Estimated by a model fitted to DFT

Q: What does ML-predicted DFT-r2SCAN give for migration of the tungsten interstitial in cubic Sc2O3 (scandium oxide) in Ia-3 (bixbyite, +2 charge state)?
A: The migration barrier is 2.31 eV.